Estimates, from a fitted model

For each compound: ML-estimated refractive index; ML-estimated thermal conductivity κ [W/mK]; ML-estimated bandgap [electronvolts]; ML-estimated highest phonon frequency [cm⁻¹]
YbRb2Ni2SF7 1.58, 1.9, 3.06, 562
Hf0.57Y0.43O1.9 2.01, 2.3, 5.04, 811
Ba3Sc2O5S 2.11, 2.1, 3.98, 667
Si3Pb5O11 2.05, 1.7, 3.78, 1016
C0.0268Ir0.6432Se2 4.15, 3.2, 0.79, 324
ZnCoTe2 3.32, 5.4, 1.11, 224
Ni0.969Co0.051O2 3.23, 21, 1.02, 691
Na2CaSe2O8 (C2/c) 1.60, 1.6, 4.78, 926
Pb2HfBr2O3 2.29, 1.1, 3.15, 621
HAg 2.29, 3.5, 2.02, 1050
Tl2Cu2(SO4)3 1.76, 1.7, 2.71, 1253
BaGe(SiO3)3 1.64, 2.8, 6.51, 1109
Rb3NbSbBr3O13 1.79, 0.9, 3.52, 850
Rb2Cu2S3O12 (P213, no. 198) 1.62, 2.1, 2.87, 1248
Sc1.7Yb0.3O3 (Ia-3, no. 206) 1.97, 7.5, 4.62, 701
K3MnOs3AgCl18 1.95, 0.8, 1.65, 398
Y3In2Fe3S12 2.68, 1.7, 1.05, 377
Ca2Ag2PS2F7 1.69, 0.59, 4.16, 742
GeIrO4 (I41/amd, no. 141) 2.51, 17, 1.28, 845
Cs5Ca2AlP4O16 1.64, 1.2, 7.20, 1109
Y1.6Gd0.4S3 2.58, 1.5, 2.18, 346
Ga0.85In0.15As 3.46, 10, 1.19, 269
Ba2Ca2Sb2O 2.96, 1.0, 1.04, 293
Sr(AsO3)2 1.78, 7.3, 5.09, 753